Estimated by a model fitted to DFT

estimated r2SCAN+rVV10 run on TaO2 (100) (P42/mnm) on a Hf3Al3C5 (0001) (P63/mmc) substrate finished: work of separation = 2.6 J/m²
estimated r2SCAN+rVV10 run on NbP (103) (I41md) on a Ta2Ni (211) (I4/mcm) substrate finished: work of separation = 4.23 J/m²
estimated r2SCAN+rVV10 run on NbB2 (10-11) (P6/mmm) on a Hf (10-10) (P63/mmc) substrate finished: work of separation = 3.96 J/m²
estimated r2SCAN+rVV10 run on PtSe2 (0001) (P-3m1) on a Cu2MgSiS4 (010) (Pmn21) substrate (remark: this method failed a lab check: work of separation) finished: work of separation = 0.41 J/m²
estimated r2SCAN+rVV10 run on Pnma YScO3(100) on F-43m BeSe(100) finished: work of separation = 1.4 J/m²
estimated r2SCAN+rVV10 run on V(110) on PbWO4(101) (scheelite structure) (remark: this method failed a lab check: a work of adhesion's change between two substrates) finished: work of separation = 2.14 J/m²
estimated r2SCAN+rVV10 run on Pnma Ni2Si(001) on Fm-3m DyH2(111) finished: work of separation = 2.56 J/m²
estimated r2SCAN+rVV10 run on YGe (111) (Cmcm) on an Ac (110) (Fm-3m) substrate finished: work of separation = 1.42 J/m²
estimated r2SCAN+rVV10 run on BaSnO3 (100) (Pm-3m) on a LiBr (100) (Fm-3m) substrate finished: work of separation = 0.9 J/m²
estimated r2SCAN+rVV10 run on TaN (11-20) (P-6m2) on a NdB6 (111) (Pm-3m) substrate finished: work of separation = 3.09 J/m²
estimated r2SCAN+rVV10 run on P213 RhSi(100) on F-43m GaN(100) (remark: this method failed a lab check: work of separation) finished: work of separation = 4.02 J/m²
estimated r2SCAN+rVV10 run on Cmcm TiSi2(010) on Pnma YAlO3(001) (remark: this method failed a lab check: work of separation) finished: work of separation = 1.72 J/m²
estimated r2SCAN+rVV10 run on Fm-3m La(111) on Fm-3m Ir(111) finished: work of separation = 4.48 J/m²
estimated r2SCAN+rVV10 run on YB4 (001) (P4/mbm) on a SrCaSn (100) (Pnma) substrate (remark: this method failed a lab check: work of separation) finished: work of separation = 2.57 J/m²
estimated r2SCAN+rVV10 run on HgF2 (111) (Fm-3m) on an Ag2SO4 (001) (Fddd) substrate finished: work of separation = 0.68 J/m²
estimated r2SCAN+rVV10 run on Cr (110) coating on LiGaO2 (010) (remark: this method failed a lab check: a work of adhesion's change between two substrates) finished: work of separation = 2.25 J/m²
estimated r2SCAN+rVV10 run on Pnma ZrGe(001) on Im-3m Cr(100) finished: work of separation = 2.43 J/m²
estimated r2SCAN+rVV10 run on Pnma BaCu2S2(100) on Pm-3m BaSnO3(100) finished: work of separation = 1.49 J/m²
estimated r2SCAN+rVV10 run on P-6m2 TaN(10-10) on I41md TaP(103) finished: work of separation = 1.04 J/m²
estimated r2SCAN+rVV10 run on I-42d CuBSe2(101) on Pca21 ZrO2(210) finished: work of separation = 1.08 J/m²
estimated r2SCAN+rVV10 run on ThCl4 (001) (I41/amd) on a PbBi2S4 (001) (Pnma) substrate finished: work of separation = 0.39 J/m²
estimated r2SCAN+rVV10 run on R-3c Cr2O3(0001) on P41212 SiO2(101) finished: work of separation = 2.44 J/m²
estimated r2SCAN+rVV10 run on HfW2 (111) (Fd-3m) on a Cu3Al (100) (Pmmn) substrate finished: work of separation = 4.24 J/m²
estimated r2SCAN+rVV10 run on Fm-3m Au(110) on Immm Nb3B4(001) finished: work of separation = 3.53 J/m²
estimated r2SCAN+rVV10 run on HfRu (110) (Pm-3m) on a Pd2Ge (10-10) (P-62m) substrate finished: work of separation = 3.71 J/m²
estimated r2SCAN+rVV10 run on NiSb (10-11) (P63/mmc) on a TaRuSb (100) (F-43m) substrate (remark: this method failed a lab check: work of separation) finished: work of separation = 2.84 J/m²
estimated r2SCAN+rVV10 run on TiRe (100) (Pm-3m) on a ScGe2 (010) (Cmcm) substrate finished: work of separation = 4.29 J/m²
estimated r2SCAN+rVV10 run on Pb(001) on NbSi2(11−21) (C40 structure) (remark: this method has passed no lab check, and failed one on pairs that react) finished: work of separation = 1.44 J/m²
estimated r2SCAN+rVV10 run on CaO2 (001) (I4/mmm) on a RbI (100) (Fm-3m) substrate finished: work of separation = 0.25 J/m²
estimated r2SCAN+rVV10 run on Pd7Se4 (110) (P21212) on an AgAlSe2 (110) (I-42d) substrate (remark: this method failed a lab check: work of separation) finished: work of separation = 1.14 J/m²
estimated r2SCAN+rVV10 run on TiSi (210) (Pnma) on a SrCO3 (101) (Pnma) substrate (remark: this method failed a lab check: work of separation) finished: work of separation = 0.72 J/m²
estimated r2SCAN+rVV10 run on Pd16S7 (110) (I-43m) on a NaI (110) (Fm-3m) substrate (remark: this method failed a lab check: work of separation) finished: work of separation = 0.86 J/m²